# Learned estimates of DFT results for materials that may not exist (not simulated directly)

At the ML-r2SCAN meta-GGA level, Ca2Mg3Pd2 (space group #12) shows a solar absorptance of an opaque sample of 25.2 %.

According to ML-r2SCAN meta-GGA, Sc2Rh4Ga3Sn (space group #115) has an interband ε2 at 0.5 eV of 66.

According to ML-r2SCAN meta-GGA, Ca3Rh2Ge3 (space group #63) has a reflectance (λ = 450 nm) of 45.2 %.

At the ML-r2SCAN+rVV10 level, KBeP (space group P63/mmc) shows a crystallographic density Dx of 2.15 g/cc.

According to ML-r2SCAN meta-GGA, Ca2MoTlO6 (space group #148) has a lattice vibrational free energy at 600 K of -80 meV per atom.

At the ML-r2SCAN meta-GGA level, Pd2CuZn2Al (space group #26) shows a volume-normalised absorption cross-section of a small spherical particle in water over 400–700 nm of 29.5 μm²/μm³.

At the ML-r2SCAN meta-GGA level, Ba2YInSe5 (space group #36) (at 300 K) shows an anharmonic linewidth/frequency (heat-capacity-weighted, %) of 1.55.

At the ML-r2SCAN meta-GGA level, SrCu4Sb6RuRh (space group #150) shows a ratio of bulk modulus to shear modulus of 2.59.

According to ML-r2SCAN meta-GGA, Mg4Pb5Sn2 (space group P2/m) has a reflectance (λ = 550 nm) of 79.9 %.

According to ML-r2SCAN+rVV10 shifted to the HSE06 gap, W2Se3S (space group P3m1) has a birefringence at 589 nm of 1.38.

At the ML-r2SCAN meta-GGA level, Zn4CuBTe3Ir (space group P4/nmm) shows a L* value of 69.1.

At the ML-r2SCAN meta-GGA level, AuSn5Ge (space group #8) shows a resistivity–mean free path product along the worst axis of 30.8 ×10⁻¹⁶ Ω m².

At the ML-r2SCAN+rVV10 level, melt-quenched amorphous SiO2–Y2O3–B2O3 (85.1 mol% SiO2, 12.6 mol% Y2O3, 2.3 mol% B2O3) (remark: a learned potential made the glass) shows an average cation coordination number of 4.42.

At the ML-r2SCAN meta-GGA level, Fr3ZnH5 (space group I4/mcm) shows an αh of 3.2.

According to ML-r2SCAN+U, Li2SrMoF8 (space group #82) has a Young's modulus of 55 GPa.

According to ML-r2SCAN+rVV10 shifted to the HSE06 gap, C9H14Cl2O2S2 (space group #2) has a birefringence at 589 nm of 0.173.